Task: estimate the ML-r2SCAN+rVV10 result for the In(101)/1L MoSe2 contact.
Answer: unrelaxed work of separation 0.44 J/m²

Task: estimate the ML-r2SCAN+rVV10 result for the Rh(110)/1L Bi2Te3 contact.
Answer: unrelaxed work of separation 3.25 J/m²

Task: estimate the ML-r2SCAN+rVV10 result for monolayer MoSe2 on Cu(111).
Answer: unrelaxed work of separation 0.91 J/m²

Task: estimate the ML-r2SCAN+rVV10 result for the Mo(110)/1L MoSSe (Se side down) contact.
Answer: unrelaxed work of separation 1.60 J/m²

Q: What does ML-r2SCAN+rVV10 give for the graphite/1L PdSe2 contact?
A: The unrelaxed work of separation is 0.33 J/m².

Q: What does ML-r2SCAN+rVV10 give for the HfSiS/1L SnSe2 contact?
A: The unrelaxed work of separation is 0.26 J/m².

Task: estimate the ML-r2SCAN+rVV10 result for monolayer arsenene on Pt(100).
Answer: unrelaxed work of separation 2.29 J/m²

Q: What does ML-r2SCAN+rVV10 give for monolayer MoTe2 on CoSi2(111)?
A: The unrelaxed work of separation is 0.42 J/m².